Machine-learning estimates (not calculations).

Q: What does ML-r2SCAN+rVV10 give for VC(110) (rock salt structure) covered by Ir(001) (remark: this method failed a lab check)?
A: The W_sep is 5.56 J m⁻².

Q: What does ML-r2SCAN+rVV10 give for NbP(101) on top of Cu2O(110) (remark: this method failed a lab check)?
A: The W_sep is 2.42 J m⁻².

Task: estimate the ML-r2SCAN+rVV10 result for ScAs3S6 in P2_1.
Answer: compression modulus 24.2 GPa

Q: What does ML-DFT (r2SCAN) give for amorphous In73Mg27 oxide (remark: a learned potential made the glass)?
A: The low-frequency dielectric constant is 14.6.

Task: estimate the ML-r2SCAN+rVV10 with HSE06 band edges result for rhombohedral Al2O3(0001)/BiFeO3(11-20).
Answer: valence-band edge of Al2O3 above that of BiFeO3 -0.79 eV

Task: estimate the ML-DFT (r2SCAN) result for BaTi2As2 in I4/mmm.
Answer: Drude plasma frequency 2.41 eV

Task: estimate the ML-DFT (r2SCAN) result for Lu2RhHf in Aem2.
Answer: shear modulus 31.0 GPa

Task: estimate the ML-r2SCAN+rVV10 result for LaRu2(111) on top of FeAl6(001) (remark: this method failed a lab check).
Answer: W_sep 3.41 J m⁻²

Q: What does ML-hybrid DFT (HSE06) give for non-crystalline 49.4SiO2–32.9SrO–10Y2O3–7.6Sc2O3 (mol%) (remark: a learned potential made the glass)?
A: The predicted band gap E_g including band-tail states is 5.49 eV.

Q: What does ML-DFT (r2SCAN) give for U2NiAg3Pt14 in I-4?
A: The Drude plasma frequency is 2.54 eV.

Task: estimate the ML-HSE06 + spin-orbit coupling result for the Si0.75Ge0.125Sn0.125/SiGe (Ge fraction 0.25) heterojunction grown on Si(001) (remark: this method failed a lab check).
Answer: valence-band edge of Si0.75Ge0.125Sn0.125 above that of Si0.75Ge0.25 0.35 eV

Q: What does ML-DFT (r2SCAN) give for a neutral hafnium-site vacancy in Sr2Pd2Hf in C2/c (Hf-rich)?
A: The formation enthalpy is 1.86 eV.

Q: What does ML-HSE06 + spin-orbit coupling give for AlAs0.3125P0.6875/AlAs0.125P0.875 on GaAs(110) (remark: this method failed a lab check)?
A: The conduction-band edge of AlAs0.125P0.875 above that of AlAs0.3125P0.6875 is -0.07 eV.

Task: estimate the ML-r2SCAN+rVV10 result for non-crystalline 65.3Ta2O5–34.7SiO2 (mol%) (remark: a learned potential made the glass).
Answer: gravimetric density 6.38 g/cm³

Q: What does ML-r2SCAN+rVV10 give for MgCl2(0001) on top of cubic LaAlO3(110) (remark: this method failed a lab check)?
A: The W_sep is 0.25 J m⁻².

Q: What does ML-hybrid DFT (HSE06) give for non-crystalline 80SiO2–5.3Al2O3–8.4MgO–6.3TiO2 (mol%) (remark: a learned potential made the glass)?
A: The predicted band gap E_g including band-tail states is 4.72 eV.